Surrogate-model predictions

According to ML-estimated r2SCAN, Fe migration by the interstitial mechanism in ZrO2 (space group P42/nmc) (tetragonal, charge +2) has a migration barrier of 2.25 eV. At the ML-r2SCAN level, I_Mo + V_Mo complex in Mo (bcc) shows an energy barrier for diffusion (excluding formation) of 1.69 eV.